Estimated by a model fitted to DFT

Ti3AlC(100)/calcium hexafluoroplatinate (11-20) stack
functional: estimated r²SCAN+rVV10
remark: this method failed a lab check: work of separation
work of separation: 3.79 J m⁻²

F-43m InAs(110) on F-43m LiZnN(110)
functional: estimated r²SCAN+rVV10
work of separation: 0.74 J m⁻²

zinc(0001)/B-ended aluminium diboride-type titanium diboride (0001)
functional: estimated r²SCAN+rVV10
remark: this method has passed no lab check, and failed one on pairs that react
work of separation: 2.53 J m⁻²

nickel monoaluminide (111)/Zn3Mo2O9(001) stack
functional: estimated r²SCAN+rVV10
remark: this method failed a lab check: work of separation
work of separation: 1.82 J m⁻²

Mo3B2(201)/yttrium monoselenide (100) stack
functional: estimated r²SCAN+rVV10
work of separation: 1.98 J m⁻²

Nb5B6(010)/TiGa3(112) stack
functional: estimated r²SCAN+rVV10
work of separation: 3.79 J m⁻²

Na(110) on W-ended W2B(001) (CuAl2 structure)
functional: estimated r²SCAN+rVV10
remark: this method has passed no lab check, and failed one on pairs that react
work of separation: 1.65 J m⁻²

lutetium monosulfide (100)/Pt2Ge(11-21) stack
functional: estimated r²SCAN+rVV10
work of separation: 2.8 J m⁻²